Estimates for ideal, clean interfaces

ML-estimated r2SCAN+rVV10 run on I4/mcm CoSn2(110) on P63mc BeO(0001)A (remark: this method failed a lab check: work of separation) finished: work of separation = 0.9 J/m²
ML-estimated r2SCAN+rVV10 run on film of tetragonal WSi2(101) on cubic Cs2GeF6(110) (remark: this method failed a lab check: work of separation) finished: work of separation = 0.5 J/m²
ML-estimated r2SCAN+rVV10 run on film of rhombohedral CaSnO3(0001) on orthorhombic Ca2SnO4(010) finished: work of separation = 1.4 J/m²
ML-estimated r2SCAN+rVV10 run on film of tetragonal Ca4Bi2O(001) on SiO2(001) (P4_12_12) finished: work of separation = 2 J/m²